Machine-learning estimates, not calculations

ML-estimated HSE gives W on Zr's site next to interstitial Cl in monoclinic ZrO2 (space group P21/c) (remark: shallow levels aren't counted) a transition level ε(1-/2-) measured from the VBM of 4.82 eV.